Estimated by a model fitted to DFT

According to ML-estimated r2SCAN+rVV10, an orthorhombic NiGe(101)/tetragonal YB₄(110) stack has an interface separation energy of 2.94 J/m². According to ML-estimated r2SCAN+rVV10, a rhombohedral Ti₈C₅(011̄2)/hexagonal CdS(101̄0) stack (remark: this method failed a lab check: work of separation) has an interface separation energy of 1.6 J/m².